Machine-learning estimates, not calculations

compound, method, remark, W_sep [J/m2]
Pt3Sn (111) bonded to Ta2C (01−12) (anti-CdI2 structure), estimated r2SCAN+rVV10, "this method has passed no lab check, and failed one on pairs that react", 3.95